Surrogate-model predictions

1. molybdenite (MoS2) [P63/mmc], Li on Mo's site next to interstitial S: ML-estimated HSE06 binding energy (positive if they attract) (Li_Mo(-1) + S_i(+1) → Li_Mo–S_i(0)) 2.95 eV
2. bixbyite In2O3 [Ia-3], vacant O site next to interstitial Cu: estimated HSE06 binding energy (Fermi level at the conduction band's bottom) 0.73 eV